Surrogate-model predictions

orthorhombic AlGaN2 (010) [wurtzite (10-10)]/tetragonal Ba2OTe (001); ML-estimated r2SCAN+rVV10; ideal work of separation: 1.23 J/m^2
orthorhombic Y3TaO7 (100)/cubic TiPtGe (110); ML-estimated r2SCAN+rVV10; ideal work of separation: 1.93 J/m^2
cubic LaMg2 (100)/cubic ThP (100); ML-estimated r2SCAN+rVV10; ideal work of separation: 1.33 J/m^2
Zr (0001) on SrHfO3 (001); ML-estimated r2SCAN+rVV10 (remark: this method failed a lab check: a work of adhesion's change between two substrates); ideal work of separation: 2.15 J/m^2
Fm-3m TiC(100) on F-43m GaN(110); ML-estimated r2SCAN+rVV10 (remark: this method failed a lab check: work of separation); ideal work of separation: 2.34 J/m^2
Imm2 Cu2GeTe3(121) on Fm-3m Al(111); ML-estimated r2SCAN+rVV10; ideal work of separation: 1.02 J/m^2
cubic Nb3Pt (110)/orthorhombic Rh2O3 (001); ML-estimated r2SCAN+rVV10 (remark: this method failed a lab check: work of separation); ideal work of separation: 5.33 J/m^2
P21/c Sr2B2O5(101) on R-3c Ga2O3(01-12); ML-estimated r2SCAN+rVV10; ideal work of separation: 1.11 J/m^2
cubic LiF (100)/tetragonal Pb2ZrTiO6 (100) [perovskite (110)]; ML-estimated r2SCAN+rVV10; ideal work of separation: 0.62 J/m^2
cubic LaMg2 (100)/hexagonal LiPd (10-10); ML-estimated r2SCAN+rVV10; ideal work of separation: 2.78 J/m^2
tetragonal Nb4O5 (100)/cubic Cu15Si4 (110); ML-estimated r2SCAN+rVV10; ideal work of separation: 3.45 J/m^2
cubic Cs2PtCl6 (100)/monoclinic HfZrO4 (001) [ferroelectric hafnia (100)]; ML-estimated r2SCAN+rVV10; ideal work of separation: 0.24 J/m^2
cubic PdGa (100)/SiO2 (100) [I-42d]; ML-estimated r2SCAN+rVV10 (remark: this method failed a lab check: work of separation); ideal work of separation: 1.59 J/m^2
cubic HfN (100)/hexagonal ZrB2 (0001); ML-estimated r2SCAN+rVV10; ideal work of separation: 3.8 J/m^2
Fm-3m Co2MnGe(111) on Fm-3m Ir(111); ML-estimated r2SCAN+rVV10; ideal work of separation: 4.92 J/m^2
SiO2 (101) [I-42d]/cubic SrO (100); ML-estimated r2SCAN+rVV10; ideal work of separation: 0.92 J/m^2
tetragonal Ta5Si3 (110)/cubic MgCu2 (110); ML-estimated r2SCAN+rVV10; ideal work of separation: 3.78 J/m^2
orthorhombic BiInO3 (010)/cubic ZrOS (110); ML-estimated r2SCAN+rVV10; ideal work of separation: 1.76 J/m^2
trigonal Ti3O (0001)/tetragonal CrO2 (101); ML-estimated r2SCAN+rVV10; ideal work of separation: 5.47 J/m^2
monoclinic Co2Al9 (001)/cubic PbF2 (110); ML-estimated r2SCAN+rVV10 (remark: this method failed a lab check: work of separation); ideal work of separation: 0.95 J/m^2
orthorhombic SrCaSn (100)/monoclinic MgWO4 (010); ML-estimated r2SCAN+rVV10; ideal work of separation: 0.88 J/m^2
tetragonal Ta2Se (001)/cubic LaH2 (111); ML-estimated r2SCAN+rVV10; ideal work of separation: 1.15 J/m^2
cubic YPd3 (111)/rhombohedral InF3 (01-12); ML-estimated r2SCAN+rVV10 (remark: this method failed a lab check: work of separation); ideal work of separation: 1.64 J/m^2
cubic Co2MnGa (110)/orthorhombic TaB (010); ML-estimated r2SCAN+rVV10; ideal work of separation: 5.02 J/m^2